Machine-learned estimates follow: all values approximate what the named method would give, and none is a calculation or measurement. Some random noise has been added.

The short answer is that the ML-r2SCAN+rVV10 relaxed separation energy per unit area for Rh(111) on β-gallia-type Ga2O3(010) with 1/4 ML of B between them (remark: this method failed a lab check: a work of adhesion's change between two substrates) is 2.8 J/m2.
For the first-neighbour pair formed by a single F interstitial and substitutional Se in silicon, the ML-HSE06 complex binding energy (sum of the two neutral formation energies minus that of the neutral pair) is 1.5 eV.
For a system consisting of MoS2 (P63/mmc) containing Ga occupying one Mo site and H on the S sublattice as nearest neighbours, the ML-HSE06 association energy (energy released on pairing, with all species neutral) is 1.1 eV.
Using ML-HSE06, we find that the binding energy (separated minus paired, all defects neutral) for a single Ca atom replacing Ge immediately neighbouring an extra Hf atom between lattice sites in Ge is 2.4 eV.
Note that the ML-HSE06 neutral-state binding energy for As on the Si sublattice adjacent to one Ni atom in place of a host Si atom in Si2N2O is 5.1 eV.
The table lists the ML-HSE06 binding energy (neutral pair relative to its separate neutral parts, positive if bound) for bixbyite Sc2O3 containing an interstitial Ti atom and one Zr atom in place of a host Sc atom as nearest neighbours as 0.07 eV.
The table lists the ML-HSE06 defect-pair binding energy for SiGe (F-43m) containing P on the Si sublattice and a single Fe atom replacing Ge as nearest neighbours (remark: all defects neutral) as 1.81 eV.
For a single Ni interstitial at the Bi (arsenic type)/Si(001) interface (remark: an idealized interface), ML-r2SCAN gives the dopant segregation energy (best interface site relative to the semiconductor interior, negative if the interface is preferred) as -0.6 eV.
The entry for the 1NN complex of the Hf_i defect with a substitutional P atom in Si records the ML-HSE06 binding energy (neutral pair relative to its separate neutral parts, positive if bound) as about 0.5 eV.
ML-HSE06 predicts the attachment energy (one extra neutral interstitial joining a neutral cluster, positive if bound) for O at an interstitial site trapped by a vacancy with three As on neighbouring lattice sites in germanium to be 0.45 eV.
If ML-HSE06 is used for the complex formed when the N interstitial joins the vacancy-dopant cluster In2V in Si (Fd-3m) (remark: all defects neutral), the resulting incremental interstitial binding energy is 3.6 eV.
If you need the segregation energy (dopant energy at the best interface site minus that inside the semiconductor) for the Mn interstitial at the Si(001) face beneath a layer of ScSb (remark: an idealized interface), ML-r2SCAN gives -1.75 eV.
In the ML-r2SCAN+rVV10 description of the Ni(111)/MgGa2O4(001) (spinel structure) junction incorporating B impurities at 1.0e15 cm⁻² (remark: this method failed a lab check: a work of adhesion's change between two substrates), the relaxed work of adhesion is 1.91 J/m2.
At the ML-r2SCAN+rVV10 level, the work of separation for Au(001) in contact with W2B(101) (CuAl2 structure) across an interface containing F at 2.5 atoms per nm² (remark: this method has passed no lab check, and failed one on pairs that react) is 2.4 J/m².
For a single Ta interstitial bound to the N4V cluster in Ge (remark: all defects neutral), we find the ML-HSE06 interstitial-to-cluster binding energy to be 4.2 eV.
Our ML-HSE06 estimate of the pair binding energy for the first-neighbour pair formed by the Sn_B substitutional defect and a single Se atom replacing N in BN (P63/mmc) (remark: all defects neutral) is 3.12 eV.
Density functional theory with ML-HSE06 puts the neutral-pair binding energy (positive when the pair is more stable than its separate neutral parts) for B on the Ga sublattice as a nearest neighbour of the Mo-on-Ga substitution in GaN (P63mc) at 1.2 eV.
Going by ML-r2SCAN, the segregation energy for the Co_i defect at the SiGe(110) face beneath a layer of LaSi2 (remark: an idealized interface) should be -1.8 eV.
